ML estimates for known or invented materials (not first-principles results)

| Formula | Space group | Functional | Abbe number |
|---|---|---|---|
| C₄H₄InF₄N₂NbO | Cmce | ML-r2SCAN+rVV10 shifted to the HSE06 gap | 17.5 |
| As₂O₈SrTh | C2 | ML-r2SCAN shifted to the HSE06 gap | 52.0 |